None of the values below was calculated or measured; each is a machine-learned estimate of what the named method would yield. Some random noise has been added.

For reference, the surrogate DFT-HSE06 binding energy for neutral pair from neutral constituents (positive if bound) for the Nb_In–Cl_P complex in indium phosphide (InP) is 0.51 eV.
We consider the Cr–Mn complex (Cr(Ga)–Mn(i)) in zinc blende gallium(III) arsenide (F-43m), for which the surrogate DFT-HSE06 binding energy (positive if they attract) (between neutral defects) is 1.6 eV.
Note on the complex formed by a manganese substitutional on silicon and a copper interstitial defect in 3C-carborundum (F-43m): Eb (isolated defects minus complex) for neutral defects with surrogate DFT-HSE06 is about 2.0 eV.
For reference, the surrogate DFT-HSE06 pairing energy (neutral pair from neutral constituents, positive means attraction) for an indium–fluorine defect pair (In$_\text{Ga}$–F$_\text{i}$) in GaP (gallium phosphide) is 1.0 eV.
Method: surrogate DFT-HSE06; property: binding energy of the complex (neutral defects, energy released on pairing); structure: the Mo_i–Zn_i pair in ceria (cerium dioxide); value: 0.9 eV.
The surrogate DFT-HSE06 prediction for the pairing energy for neutral pair from neutral constituents (energy cost of separating the pair) of a Co interstitial adjacent to a Zn interstitial (Coᵢ–Znᵢ) in 4H-CSi is 1.9 eV.
For Br on Sb's site next to interstitial Li in zinc-blende GaSb (F-43m), the surrogate DFT-HSE06 binding energy Eb for neutral defects (positive means attraction) is about 0.2 eV.
For an Al interstitial paired with a substitutional Te impurity at the S site in 2H-WS₂, the binding energy (positive if they attract) (between neutral defects) at the surrogate DFT-HSE06 level of theory is -0.1 eV.
The value we adopt for the surrogate DFT-HSE06 pairing energy (positive means attraction) for neutral defects of As on O's site next to Be on Sc's site in cubic Sc2O3 (Ia-3) is 2.2 eV.
Within the surrogate DFT-HSE06 approximation, the pairing energy (energy released on pairing) for neutral pair from neutral constituents for the H_O–Cu_i pair in cuprite cuprous oxide takes the value about 0.93 eV.
Evaluating the binding energy (neutral pair from neutral constituents, positive means attraction) for niobium substituting for gallium paired with a chromium interstitial in InGaZnO$_{4}$ (P2/m, monoclinic, ordered alloy) with surrogate DFT-HSE06 gives 0.2 eV.
With exchange and correlation described by surrogate DFT-HSE06, the binding energy (energy cost of separating the pair) for neutral pair from neutral constituents for the Pd_Zr–Pt_Zr center in monoclinic ZrO2 is 0.7 eV.
If you need the E_bind for neutral pair from neutral constituents (positive means attraction) for Cd on Ga's site next to interstitial Ta in CuAu-I ordered InGaAs2 (P-4m2, an ordered alloy), surrogate DFT-HSE06 gives 1.6 eV.
The surrogate DFT-HSE06 value of the defect binding energy (pair and separate parts all uncharged, positive means bound) for one manganese atom in place of a host Mo atom and an adsorbed silver atom in adjacent positions in the 1L MoS2 lattice is about 1.54 eV.
